Machine-learning estimates, not calculations

- Mo₃Si(100)/HfN(100): ML-r2SCAN+rVV10 ideal work of separation 2.99 J m⁻²
- Al(100)/YGe(010): ML-r2SCAN+rVV10 ideal work of separation 1.88 J m⁻²
- Ni₃Si(100)/cubic TaN(100): ML-r2SCAN+rVV10 ideal work of separation 3.62 J m⁻²
- Im-3m Fe(100) on Fm-3m Ir(100): ML-r2SCAN+rVV10 ideal work of separation 5.33 J m⁻²